Machine-learning estimates, not calculations

| Formula | Theory | Work of separation [J/m²] |
|---|---|---|
| ScB₂(0001) (P6/mmm) on a Pd(100) (Fm3̄m) substrate | surrogate r²SCAN+rVV10 | 5.4 |